1. Sr₀.₅Pb₀.₅HfO₃/SrZrO₃ interface on a (001) K₀.₅Ag₀.₅NbO₃ substrate: an ML model of a dielectric-dependent hybrid + spin-orbit coupling (remark: this method failed a lab check) CBM of SrZrO₃ relative to Sr₀.₅Pb₀.₅HfO₃ 0.7 eV
2. Chevrel-phase BiMo₆Se₈: ML-r2SCAN K_0 65 GPa
3. Mg₄Ga₄Co₃RhO₁₆ (space group P1̄), neutral rhodium-site vacancy, Rh-rich: ML-r2SCAN E_form 3.5 eV
4. Ti2GeMoN6 (space group P2/m): ML-r2SCAN ΔH_f -0.8 eV atom⁻¹